A fitted model's guesses for real and hypothetical materials

ZrTeO5 in C2/c; ML-HSE06; index of refraction 2.0
Mg5P2Te2 in P42/nmc; ML-r²SCAN, of the electrons alone, at long wavelengths; index of refraction 2.5
NiScO3 in P-1; ML-HSE06; index of refraction 2.5
YScO2S in P21/m; ML-HSE06; index of refraction 2.1
Sr2Cr2PbF14 in R3m; ML-r²SCAN and HSE06; index of refraction 1.53
ScSbS3 in P21/m; ML-HSE06; index of refraction 2.8
NaFeAsO4 in Pnma; ML-HSE06; index of refraction 1.7
NaScO2 in P63/mmc; ML-r²SCAN, of the electrons alone, at long wavelengths; index of refraction 1.9
Mg2SnHfN4 in Pmn21; ML-HSE06; index of refraction 2.2
CdFe8Si3O16 in P63mc; ML-HSE06; index of refraction 2.0
Zn2FeSbO6 in R3; ML-HSE06; index of refraction 2.1
Ba3Mo2O9 in R-3c; ML-r²SCAN; index of refraction 2.0
CaK6F8 in R-3; ML-r²SCAN; index of refraction 1.39
LiVP2Se6 in P1; ML-r²SCAN+rVV10 and HSE06; index of refraction 2.6
MgNpO4 in Cmmm; ML-HSE06; index of refraction 2.1
MgSnP2 in Pca21; ML-HSEsol, of the electrons alone, at long wavelengths; index of refraction 2.8